Properties predicted by machine learning

crystal & space group & system & method & surface formation energy [J m-2] \\
\hline
Co1 N1 Sb1 Sr2 & No. 123 & (103) surface & ML-r2SCAN meta-GGA & 0.79 \\